Note: every value here is a machine-learned estimate of the named method's result; none was calculated or measured. Some random noise has been added.

The estimated r2SCAN+rVV10 result for the work of separation (relaxed separated slabs minus the joined interface, per unit area, with the impurity on its preferred side) of Pb(111) bonded to Zr-ended 211 MAX-type Zr2SnC(0001) with Zr at a dose of 1.2e15 cm^-2 in between (remark: this method has passed no lab check, and failed one on pairs that react) is 2.66 J/m2.
If you need the relaxed interfacial work of separation for the Co(0001)-on-SiO2(101) (α-cristobalite structure) interface carrying H impurities at 2.4e14 cm⁻² (remark: not checked against measurements), estimated r2SCAN gives about 0.2 J/m².
For reference, the estimated r2SCAN+rVV10 relaxed work of separation for the Au(001)/rock salt-type TiN(001) interface after the addition of F impurities at 7.5e14 cm⁻² (remark: this method has passed no lab check, and failed one on pairs that react) is 0.5 J/m².
For the work of separation (relaxed, with the impurity staying on whichever surface gives the lower energy) for K(110) bonded to anti-CdI2-type Ta2C(01-11) with 13.1 atoms/nm² of H in between (remark: not checked against measurements), the estimated r2SCAN value is 1.2 J/m2.
Property: relaxed work of separation; system: rutile-type SnO2(101) covered first with an amount of N equivalent to 0.41 ML and then with Pt(111) (remark: not checked against measurements); estimated r2SCAN value: 0.22 J/m2.
